Machine-learning estimates, not calculations

Within ML-r²SCAN+rVV10, cubic Mo$_{3}$Ga(110)/zinc-blende BN(110) (remark: this method failed a lab check: work of separation) is found to have a W$_{sep}$ of 2.53 J/m2.